Read every value below as a machine-learned estimate of what the stated method would give, not as a calculation or measurement. Some random noise has been added.

What does surrogate r2SCAN give for the segregation energy per atom (most stable interface position minus a position inside the semiconductor) of NiAl on Ge(110) with C on the Ge sublattice at the interface (remark: an idealized interface)? about -0.4 eV.
Here the neutral binding energy (referenced to the two isolated neutral defects, positive if pairing is favoured) for the Mn_Sn substitutional defect paired with an empty Sn lattice site at nearest-neighbour distance in rutile SnO2 is given by surrogate HSE06 as about 2.0 eV.
What does surrogate r2SCAN give for the segregation energy (minimum dopant energy over interface sites minus its energy within the semiconductor) of an interstitial Al atom at the buried interface of amorphous TiZrO4-covered Ge(001) (remark: an idealized interface; a learned potential made the glass)? about -5.6 eV.
For the nearest-neighbour pair of a single Au atom replacing W and a single F atom replacing S in bulk 2H-WS2, surrogate HSE06 gives the defect binding energy (pair and separate parts all uncharged, positive means bound) as 2.2 eV.
Checked the surrogate r2SCAN interfacial dopant segregation energy for an extra N atom between lattice sites placed at the CoSi2 (fluorite type)-on-Ge(110) interface (remark: an idealized interface) and got about -1.7 eV.
Based on surrogate r2SCAN, the segregation energy (final minus initial energy as the dopant leaves the semiconductor interior for the best interface site) for amorphous Ta0.7Ga0.3O2.2 on Si(001) with a single Hf interstitial at the interface (remark: an idealized interface; a learned potential made the glass) is estimated at -0.2 eV.
The neutral-pair binding energy (positive when the pair is more stable than its separate neutral parts) obtained with surrogate HSE06 for a complex of the S-on-F substitution and interstitial Mo at nearest-neighbour separation in fluorite CaF2 is 6.6 eV.
Evaluating the defect-pair binding energy (all species neutral, positive for attraction) for Ni at an interstitial site immediately neighbouring a single Mo atom replacing W in WSe2 (P63/mmc) with surrogate HSE06 gives 0.80 eV.
For reference, the surrogate HSE06 pairing energy (isolated neutral defects minus neutral pair, positive if bound) for Cr on a host lattice site in the first coordination shell of In on the Ge sublattice in germanium is -0.24 eV.
In this work, the relaxed work of separation for the Al(111)-on-rock salt-type HfC(110) interface carrying F at an areal density of 7.1 nm^-2 (remark: not checked against measurements) at the surrogate r2SCAN level is 2.29 J/m².
